Predictions of a model fitted to DFT for materials that may not exist:

YZnGa₂ (No. 63) | ML-r²SCAN | elastic constant (C12): 50 GPa
Ge₁₀H₁₀Na₂O₈S₂ (No. 14) | ML-r²SCAN+rVV10 | elastic constant (C12): 11 GPa
ZnRhAs (No. 189) | ML-r²SCAN | elastic constant (C12): 124 GPa
Ba₃Ga₉Ge₂Pt₂Au₄ (No. 146) | ML-r²SCAN | elastic constant (C12): 58 GPa
CuBi₂Se₄ (No. 10) | ML-r²SCAN | elastic constant (C12): 33 GPa
La₃AuC (No. 12) | ML-r²SCAN | elastic constant (C12): 33 GPa
Au₁₂Si₅ (No. 85) | ML-r²SCAN | elastic constant (C12): 114 GPa
SrMoVO₆ (No. 143) | ML-r²SCAN | elastic constant (C12): 112 GPa